# Learned estimates of DFT results for real and hypothetical materials (not first-principles results)

Within ML-DFT (r2SCAN), cobalt-iron-niobium glass (71 at.% Co, 21 at.% Fe and 8 at.% Nb) (remark: a learned potential made the glass; the modulus is about 15% above a fully relaxed glass's) is found to have a modulus of elasticity of 161 GPa. amorphous Ti19.1Si11.2Ta2.6O67.1 was studied in ML-r²SCAN+rVV10 (remark: a learned potential made the glass), where its modulus of elasticity equals 86 GPa. amorphous Al19.9Nb12.6B2.4O65 was studied in ML-r²SCAN+rVV10 (remark: a learned potential made the glass), where its modulus of elasticity equals 112 GPa. amorphous Si33.7Mg5O39.2N22.1 was studied in ML-r²SCAN+rVV10 (remark: a learned potential made the glass), where its modulus of elasticity equals 131 GPa. amorphous Zr23.6Hf8.2Y5.6O43.8N18.8 was studied in ML-r²SCAN+rVV10 (remark: a learned potential made the glass), where its modulus of elasticity equals 143 GPa. Within ML-r²SCAN+rVV10, amorphous Si12.6B10.4Ti7.8Ca6.3O62.8 (remark: a learned potential made the glass) is found to have a modulus of elasticity of 62 GPa. Within ML-r²SCAN+rVV10, amorphous Zn48Sn30Mg22 oxide (remark: a learned potential made the glass) is found to have a modulus of elasticity of 115 GPa. amorphous Sc81Co19 oxide was studied in ML-r²SCAN+rVV10 (remark: a learned potential made the glass), where its modulus of elasticity equals 133 GPa. Within ML-DFT (r2SCAN), zirconium-tantalum-manganese-molybdenum glass (58 at.% Zr, 19 at.% Ta, 13 at.% Mn and 10 at.% Mo) (remark: a learned potential made the glass; the modulus is about 15% above a fully relaxed glass's) is found to have a modulus of elasticity of 76 GPa. Within ML-r²SCAN+rVV10, amorphous Ta24.3Zr5O70.7 (remark: a learned potential made the glass) is found to have a modulus of elasticity of 97 GPa. Within ML-r²SCAN+rVV10, amorphous SiB:H (26 at.% Si, 38 at.% B and 36 at.% H, 2.104 g/cm3) (remark: a learned potential made the glass) is found to have a modulus of elasticity of 121 GPa. Within ML-r²SCAN+rVV10, amorphous Te22La18.8O33.2N26 (remark: a learned potential made the glass) is found to have a modulus of elasticity of 50.5 GPa. Within ML-r²SCAN+rVV10, amorphous Si14.5Al14.5B8.2O62.9 (remark: a learned potential made the glass) is found to have a modulus of elasticity of 72 GPa. amorphous Sr64B36 oxynitride with 13% N was studied in ML-r²SCAN+rVV10 (remark: a learned potential made the glass), where its modulus of elasticity equals 52.0 GPa. amorphous Ge21S46Sn18Te15 was studied in ML-r²SCAN+rVV10 (remark: a learned potential made the glass), where its modulus of elasticity equals 23.5 GPa. amorphous La25.5Zr6.9Hf5.7O58.8N3.1 was studied in ML-r²SCAN+rVV10 (remark: a learned potential made the glass), where its modulus of elasticity equals 93 GPa. Within ML-r²SCAN+rVV10, amorphous indium-silicon-selenium (19 at.% In, 20 at.% Si and 61 at.% Se) (remark: a learned potential made the glass) is found to have a modulus of elasticity of 21.4 GPa. amorphous Si72Y15Ge13 oxynitride with 50% N was studied in ML-r²SCAN+rVV10 (remark: a learned potential made the glass), where its modulus of elasticity equals 140 GPa. Within ML-DFT (r2SCAN), iron-tungsten-boron glass (64 at.% Fe, 24 at.% W and 12 at.% B) (remark: a learned potential made the glass; the modulus is about 15% above a fully relaxed glass's) is found to have a modulus of elasticity of 178 GPa. Within ML-r²SCAN+rVV10, amorphous La37.2Y2.8O60 (remark: a learned potential made the glass) is found to have a modulus of elasticity of 77 GPa. Within ML-r²SCAN+rVV10, amorphous Hf21.2Zr6.7Si3.7La2O66.3 (remark: a learned potential made the glass) is found to have a modulus of elasticity of 132 GPa. Within ML-r²SCAN+rVV10, amorphous Zr24.5Sr6.9Al5.1O63.5 (remark: a learned potential made the glass) is found to have a modulus of elasticity of 114 GPa. amorphous Si79Ti21 oxynitride with 54% N was studied in ML-r²SCAN+rVV10 (remark: a learned potential made the glass), where its modulus of elasticity equals 157 GPa. Within ML-DFT (r2SCAN), amorphous W76Ni24 (remark: a learned potential made the glass; the modulus is about 15% above a fully relaxed glass's) is found to have a modulus of elasticity of 209 GPa. Within ML-r²SCAN+rVV10, a-In–La–Ti–O (19.2 at.% In, 16.1 at.% La, 3.9 at.% Ti and 60.8 at.% O) (remark: a learned potential made the glass) is found to have a modulus of elasticity of 90 GPa. Within ML-r²SCAN+rVV10, amorphous Hf27.2Mg11.1O53.6N8 (remark: a learned potential made the glass) is found to have a modulus of elasticity of 148 GPa. Within ML-r²SCAN+rVV10, amorphous hafnium-silicon-nitrogen-hydrogen (47 at.% Hf, 27 at.% Si, 19 at.% N and 7 at.% H, 2.920 g/cm3) (remark: a learned potential made the glass) is found to have a modulus of elasticity of 207 GPa. amorphous Si19.1Hf7.4Ta5.8O67.6 was studied in ML-r²SCAN+rVV10 (remark: a learned potential made the glass), where its modulus of elasticity equals 73 GPa. amorphous Zn63Ge26Sn11 oxide was studied in ML-r²SCAN+rVV10 (remark: a learned potential made the glass), where its modulus of elasticity equals 91 GPa. amorphous Sb72Mg28 oxide was studied in ML-r²SCAN+rVV10 (remark: a learned potential made the glass), where its modulus of elasticity equals 97 GPa. amorphous Si56La28B16 oxide was studied in ML-r²SCAN+rVV10 (remark: a learned potential made the glass), where its modulus of elasticity equals 64 GPa. amorphous Al22.2Si14.8O63 was studied in ML-r²SCAN+rVV10 (remark: a learned potential made the glass), where its modulus of elasticity equals 106 GPa.